Surrogate-model predictions for real and hypothetical materials

orthorhombic AgInAlBS4 (120) [No. 17] was studied in ML-r²SCAN+rVV10, where its γ_surf equals 0.44 J m-2.
Within ML-DFT (r2SCAN), tetragonal W3Si (201) [No. 86] is found to have a γ_surf of 2.91 J m-2.
Within ML-DFT (r2SCAN), monoclinic CaZnF4 (10-1) [No. 14] is found to have a γ_surf of 0.57 J m-2.
Within ML-r²SCAN+rVV10, the (101) surface of Th2FeSb4 [P-4m2] is found to have a γ_surf of 1.06 J m-2.
orthorhombic WPdPt2 (100) [No. 59] was studied in ML-DFT (r2SCAN), where its γ_surf equals 2.11 J m-2.
Within ML-DFT (r2SCAN), monoclinic Hf3Sc2Ti3Nb2Si10 (131) [No. 12] is found to have a γ_surf of 1.82 J m-2.
The (010) surface of Ga7CrO12 [Cccm] was studied in ML-DFT (r2SCAN), where its γ_surf equals 1.31 J m-2.
tetragonal ScTi2C3 (112) [No. 139] was studied in ML-DFT (PBEsol), where its γ_surf equals 1.79 J m-2.